Values estimated by a neural network for known or invented materials (not first-principles results)

Crystal & Theory & Remark & ΔEv (NaTa0.5Sb0.5O3 relative to Sr0.5Ca0.5Zr0.75Ti0.25O3) [eV] \\
\hline
NaTa0.5Sb0.5O3/Sr0.5Ca0.5Zr0.75Ti0.25O3, pseudomorphic on NdScO3(001) & an ML model of a dielectric-dependent hybrid with spin–orbit coupling & this method failed a lab check & -0.13 \\